Machine-learning estimates, not calculations

Compound	Space group	System	Functional	Remark	Result
monoclinic O2Zr	No. 14	Cl at the O position complexed with an interstitial Co atom	surrogate hybrid DFT (HSE06)	-	association energy (energy released on pairing) for (Cl_O-Co_i)^+3 formed from Cl_O^+1 + Co_i^+2 -0.27 eV
monoclinic HfO2	-	Pd diffusing interstitially, net charge 0	ML-DFT (r2SCAN)	-	migration barrier 2.32 eV
C	Fd-3m	Cl on C's site next to Ge on C's site	ML-hybrid DFT (HSE06)	shallow levels aren't counted	(+1/0) level relative to the valence band maximum 3.4 eV
zinc-blende GaP	F-43m	S on P's site next to a vacancy of P	ML-hybrid DFT (HSE06)	shallow levels aren't counted	(0/-1) level's depth below the conduction band minimum 0.51 eV
zinc blende SeZn	-	Hf diffusing interstitially, doubly positive	ML-predicted hybrid DFT (HSE06)	-	migration barrier 1.41 eV
4H-CSi	No. 186	O at the Si position complexed with an interstitial Cl atom	estimated hybrid DFT (HSE06)	shallow levels aren't counted	acceptor ionization energy (0/-1) 2.37 eV
zinc-blende GaAs	F-43m	P on Ga's site next to a vacancy of As	estimated hybrid DFT (HSE06)	-	association energy (energy released on pairing) for n-type limit, EF = Ec 1.29 eV
anatase O2Ti	No. 141	B at the Ti position complexed with Sb at the Ti position	ML-hybrid DFT (HSE06)	shallow levels aren't counted	(+2/+1) level relative to the valence band maximum 0.66 eV
beta-Ga2O3	No. 12	C at the Ga position complexed with Fe at the Ga position	surrogate hybrid DFT (HSE06)	-	association energy (energy released on pairing) for Fermi level at the host's own trapped hole's level -0.01 eV
orthorhombic F3Y	-	Co diffusing interstitially, singly positive	ML-predicted DFT (r2SCAN)	-	migration barrier 1.23 eV
CdTe	F-43m	Hf migration by the vacancy mechanism, zinc-blende, on Cd's site, paired with a vacancy of Cd, charge -2	ML-hybrid DFT (HSE06)	-	migration barrier 1.64 eV
2H-S2W	-	Cl at the S position complexed with Ga at the W position	surrogate hybrid DFT (HSE06)	shallow levels aren't counted	(-1/-2) level's depth below the conduction band minimum 0.89 eV
cubic O3Sc2	-	Cd at the Sc position complexed with an interstitial H atom	estimated hybrid DFT (HSE06)	-	association energy (energy released on pairing) for (Cd_Sc-H_i)^+1 formed from Cd_Sc^0 + H_i^+1 0.26 eV
low quartz (O2Si)	-	interstitial Li atom complexed with a native O interstitial	ML-estimated hybrid DFT (HSE06)	-	association energy (energy released on pairing) for (Li_i-O_i)^+1 formed from Li_i^+1 + O_i^0 0.24 eV
theta-Al2O3	-	Be at the Al position complexed with a missing O atom	ML-predicted hybrid DFT (HSE06)	shallow levels aren't counted	(+1/-1) level relative to the valence band maximum 4.32 eV
rutile GeO2	-	Fe diffusing interstitially, singly positive	ML-estimated DFT (r2SCAN)	-	migration barrier 0.34 eV